formula; space group; functional; m_e* [m₀]
PbP2N4; R3m; ML-r2SCAN+rVV10; 0.72
K2MgMoO2(AsO4)2; Cc; ML-r2SCAN; 5.5
C11H20N2O; P21; ML-r2SCAN+rVV10; 4.7
ZrV4O12; I41/acd; ML-r2SCAN; 1.92
TcLa2O5; I4/m; ML-r2SCAN; 5.0
C4H12Br4GaP; R3; ML-r2SCAN+rVV10; 1.05
ZnInF5·7H2O; P-1; ML-r2SCAN+rVV10; 0.54
Mg3Te2S; Cc; ML-r2SCAN+rVV10; 0.241
RuTi16Mg15O48; P1; ML-r2SCAN; 12.9
Ca(SCN)2·2H2O; Pnma; ML-r2SCAN+rVV10; 2.48
Tc3Tl4Rb2Cs3O12; Immm; ML-r2SCAN; 3.0
KZr8Tl7Se16Cl8; P-1; ML-r2SCAN+rVV10; 1.75
ZnY6Ca2O12; Fd-3m; ML-r2SCAN; 0.53
HfK2S3; Cmcm; ML-r2SCAN+rVV10; 0.71
VCrF8; I4/mmm; ML-r2SCAN+U; 4.0
TlSc(SbO3)2; Pban; ML-r2SCAN; 0.71
ordered ScTa0.5Nb0.5O4; I41/a; ML-r2SCAN; 3.3
SnScAuSe3; I-4; ML-r2SCAN; 0.50
TiLiBa2Si3N7; P21/m; ML-r2SCAN; 1.72
Pb2Bi2Zr3O11; Fd-3m; ML-r2SCAN; 0.58
InSrClO6; P-31c; ML-r2SCAN; 0.66
Mg9H3BCl4F2N2; P-1; ML-r2SCAN+rVV10; 0.73
SF7As; P-4m2; ML-r2SCAN+rVV10; 1.69
PbMgCl6; C2/c; ML-r2SCAN+U+rVV10; 1.02